Formula, Space group, Method, Result
rhombohedral Bi3SnY8Po4, #166, ML-r2SCAN+rVV10, spectral width of the hyperbolic regime 0.00 eV
Rh3AgAu4, C2/m, ML-r²SCAN, reflectivity at 450 nm 61 %